Q: What does ML-r2SCAN+rVV10 with HSE06 band edges give for Sn on Te's site in Ag2GaAlTe4 (space group I-4) (in the growth that favours it most) (remark: further charges may be stable)?
A: The defect formation energy at mid-gap is 1.76 eV.

Task: estimate the ML-r2SCAN with HSE06 band edges result for a bromine interstitial (Br_i) in Na6CaBr8 (space group #225) (in the growth that favours it most) (remark: further charges may be stable).
Answer: defect formation energy at mid-gap 2.24 eV

Task: estimate the ML model of the study of a defect (r2SCAN+rVV10, against HSE06's band edges) result for interstitial Na in PrTeI (space group Pmmn) (remark: further charges may be stable).
Answer: defect formation energy at mid-gap under the most favorable growth conditions -0.61 eV

Q: What does ML-r2SCAN+rVV10 with HSE06 band edges give for hydrogen at an interstitial site (H_i) in sulvanite-type Cu3TaTe4 (in the growth that favours it most) (remark: further charges may be stable)?
A: The defect formation energy at mid-gap is 1.79 eV.

Q: What does ML-r2SCAN with HSE06 band edges give for hydrogen at an interstitial site (H_i) in La2AuAlTe5 (space group #36) (in the growth that favours it most) (remark: further charges may be stable)?
A: The defect formation energy at mid-gap is 1.42 eV.

Q: What does ML-r2SCAN with HSE06 band edges give for aluminum at the magnesium position (AlMg) in MgSe (space group #216) (in the growth that favours it most) (remark: further charges may be stable)?
A: The defect formation energy at mid-gap is -0.46 eV.

Q: What does an ML model of the study of a defect (r2SCAN, against HSE06's band edges) give for hydrogen at an interstitial site (H_i) in BaY2SnSe6 (space group #58) (remark: further charges may be stable)?
A: The defect formation energy at mid-gap under the most favorable growth conditions is 0.93 eV.

Q: What does ML-r2SCAN+rVV10 with HSE06 band edges give for nitrogen at the tellurium position (NTe) in ordered GeTe0.25Se0.75 (space group #160) (in the growth that favours it most) (remark: further charges may be stable)?
A: The defect formation energy at mid-gap is 1.53 eV.

Q: What does ML-r2SCAN with HSE06 band edges give for N on As's site in IrAs3 (space group Im-3) (in the growth that favours it most) (remark: further charges may be stable)?
A: The defect formation energy at mid-gap is 3.62 eV.

Task: estimate the ML-r2SCAN with HSE06 band edges result for La on Y's site in YF3 (space group P63/m) (in the growth that favours it most) (remark: further charges may be stable).
Answer: defect formation energy at mid-gap 0.34 eV

Task: estimate the ML-r2SCAN with HSE06 band edges result for Cl on O's site in SrY2Si3O10 (space group P-1) (in the growth that favours it most) (remark: further charges may be stable).
Answer: defect formation energy at mid-gap 1.41 eV

Task: estimate the ML-r2SCAN with HSE06 band edges result for chlorine at the oxygen position (ClO) in TiSnO4 (space group #109) (in the growth that favours it most) (remark: further charges may be stable).
Answer: defect formation energy at mid-gap 1.10 eV

Q: What does ML-r2SCAN+rVV10 with HSE06 band edges give for nitrogen at the selenium position (NSe) in Ga7Se10 (space group #155) (in the growth that favours it most) (remark: further charges may be stable)?
A: The defect formation energy at mid-gap is 1.57 eV.

Q: What does ML-r2SCAN+rVV10 with HSE06 band edges give for an indium interstitial (In_i) in InAl31Ge16S16 (space group #3) (in the growth that favours it most) (remark: further charges may be stable)?
A: The defect formation energy at mid-gap is 1.94 eV.

Q: What does ML-r2SCAN with HSE06 band edges give for fluorine at the oxygen position (FO) in LiNbO2 (space group #194) (in the growth that favours it most) (remark: further charges may be stable)?
A: The defect formation energy at mid-gap is 2.22 eV.

Q: What does ML-r2SCAN with HSE06 band edges give for magnesium at the lithium position (MgLi) in Li8N2Te (space group #109) (in the growth that favours it most) (remark: further charges may be stable)?
A: The defect formation energy at mid-gap is 0.59 eV.

Q: What does an ML model of the study of a defect (r2SCAN, against HSE06's band edges, with one trapped carrier's self-interaction removed) give for yttrium at the barium position (YBa) in Ba3GeO5 (space group #130) (remark: further charges may be stable)?
A: The defect formation energy at mid-gap under the most favorable growth conditions is 0.29 eV.

Q: What does an ML model of the study of a defect (r2SCAN, against HSE06's band edges) give for europium at an interstitial site (Eu_i) in Ga10Si2O19 (space group #36) (remark: further charges may be stable)?
A: The defect formation energy at mid-gap under the most favorable growth conditions is 1.00 eV.

Task: estimate the ML-r2SCAN+rVV10 with HSE06 band edges result for an indium interstitial (In_i) in beta-NaFeO2-type LiInS2 (in the growth that favours it most) (remark: further charges may be stable).
Answer: defect formation energy at mid-gap 1.49 eV

Task: estimate the ML-r2SCAN with HSE06 band edges result for a germanium vacancy (VGe) in GeB3 (space group #74) (in the growth that favours it most) (remark: further charges may be stable).
Answer: defect formation energy at mid-gap 3.14 eV

Q: What does ML-r2SCAN with HSE06 band edges give for Tl vacancy in Lu5TlS9 (space group P-1) (in the growth that favours it most) (remark: further charges may be stable)?
A: The defect formation energy at mid-gap is 1.69 eV.

Q: What does ML-r2SCAN with HSE06 band edges give for La on Ba's site in Ba2In2O5 (space group C2/m) (in the growth that favours it most) (remark: further charges may be stable)?
A: The defect formation energy at mid-gap is -0.85 eV.

Task: estimate the ML model of the study of a defect (r2SCAN, against HSE06's band edges) result for fluorine at the oxygen position (FO) in YIn3O6 (space group #11) (remark: further charges may be stable).
Answer: defect formation energy at mid-gap under the most favorable growth conditions -1.14 eV

Q: What does an ML model of the study of a defect (r2SCAN+rVV10, against HSE06's band edges) give for lead at the aluminum position (PbAl) in Al2MgS4 (space group #12) (remark: further charges may be stable)?
A: The defect formation energy at mid-gap under the most favorable growth conditions is 0.88 eV.

Task: estimate the ML-r2SCAN+rVV10 with HSE06 band edges result for Si on Ge's site in GeS (space group Pnma) (in the growth that favours it most) (remark: further charges may be stable).
Answer: defect formation energy at mid-gap 1.35 eV

Q: What does ML-r2SCAN with HSE06 band edges give for interstitial Co in AgCoS2 (space group R-3m) (in the growth that favours it most) (remark: further charges may be stable)?
A: The defect formation energy at mid-gap is 2.57 eV.

Q: What does ML-r2SCAN with HSE06 band edges give for promethium at the zinc position (PmZn) in Cu2ZnGeS4 (space group #82) (in the growth that favours it most) (remark: further charges may be stable)?
A: The defect formation energy at mid-gap is 2.05 eV.

Q: What does ML-r2SCAN+rVV10 with HSE06 band edges give for Ba on K's site in K2AgSbS4 (space group Pnn2) (in the growth that favours it most) (remark: further charges may be stable)?
A: The defect formation energy at mid-gap is 0.77 eV.

Task: estimate the ML model of the study of a defect (r2SCAN+rVV10, against HSE06's band edges) result for silicon at the antimony position (SiSb) in ordered Al0.5Ga0.5Sb (space group #115) (remark: further charges may be stable).
Answer: defect formation energy at mid-gap under the most favorable growth conditions 0.39 eV

Q: What does ML-r2SCAN+rVV10 with HSE06 band edges give for Li on Ca's site in SrCaSe2 (space group P4/nmm) (in the growth that favours it most) (remark: further charges may be stable)?
A: The defect formation energy at mid-gap is 0.11 eV.

Task: estimate the ML-r2SCAN with HSE06 band edges result for antisite niobium on the sodium sublattice (NbNa) in NaNbS3 (space group #62) (in the growth that favours it most) (remark: further charges may be stable).
Answer: defect formation energy at mid-gap 0.22 eV

Task: estimate the ML model of the study of a defect (r2SCAN, against HSE06's band edges) result for hydrogen at an interstitial site (H_i) in ZrSi2O6 (space group #15) (remark: further charges may be stable).
Answer: defect formation energy at mid-gap under the most favorable growth conditions 0.94 eV